Crystal & Space group & Method & ⟨ε$_{2}$^inter⟩ (800–2500 nm) \\
\hline
Ba2 P3 Pt4 & I$\bar{4}$m2 & ML-r2SCAN & 18.7 \\